Machine-learning estimates, not calculations

* monoclinic zirconium dioxide (space group P2₁/c), V_{O}-mediated Te_{O} diffusion, neutral charge state: estimated r2SCAN migration barrier 3.05 eV
* zinc blende ZnSe (space group F4̄3m), hafnium interstitial migration, 4+ charge state: estimated r2SCAN migration barrier 1.76 eV
* rock salt titanium carbide (space group Fm3̄m), V_{Ti}-mediated Fe_{Ti} diffusion: ML-estimated r2SCAN migration barrier 5.07 eV
* GeO2 (space group P42/mnm), Sb migration by the interstitial mechanism, rutile, charge -1: ML-predicted r2SCAN migration barrier 1.21 eV